Estimated by a model fitted to DFT

According to surrogate r2SCAN+rVV10, the β′-TaRu (110)/orthorhombic KAs (001) interface (remark: this method failed a lab check: work of separation) has a W_sep of 0.74 J/m2.

At the surrogate r2SCAN+rVV10 level, the cubic Ni3Ge (100)/tetragonal W2B (001) interface shows a W_sep of 6.71 J/m2.

At the surrogate r2SCAN+rVV10 level, R-3c InF3(0001) on R-3m Ba3As2O8(0001) shows a W_sep of 0.51 J/m2.

At the surrogate r2SCAN+rVV10 level, the cubic NaF (100)/rock-salt LiF (100) interface shows a W_sep of 0.29 J/m2.

At the surrogate r2SCAN+rVV10 level, TiO2 (110) (brookite type) with an AgMg (110) overlayer (remark: this method failed a lab check: a work of adhesion's change between two substrates) shows a W_sep of 1.32 J/m2.

At the surrogate r2SCAN+rVV10 level, the tetragonal Li2CN2 (101)/tetragonal CaHCl (001) interface shows a W_sep of 0.23 J/m2.

At the surrogate r2SCAN+rVV10 level, the cubic Nb3Sn (110)/orthorhombic ScGe (001) interface shows a W_sep of 3.36 J/m2.

According to surrogate r2SCAN+rVV10, the cubic CoCr2O4 (100)/defect chalcopyrite ZnIn2Se4 (100) interface has a W_sep of 0.98 J/m2.

At the surrogate r2SCAN+rVV10 level, the trigonal SrSb2O6 (10-11)/rhombohedral MgTiO3 (0001) interface shows a W_sep of 1 J/m2.

At the surrogate r2SCAN+rVV10 level, Pm-3m HoRh(100) on I41/amd ScVO4(101) (remark: this method failed a lab check: work of separation) shows a W_sep of 2.26 J/m2.

At the surrogate r2SCAN+rVV10 level, Cmcm NbB(010) on Fm-3m Ir(110) shows a W_sep of 5.72 J/m2.

At the surrogate r2SCAN+rVV10 level, the tetragonal CuGaS2 (101)/cubic CdF2 (110) interface shows a W_sep of 1.05 J/m2.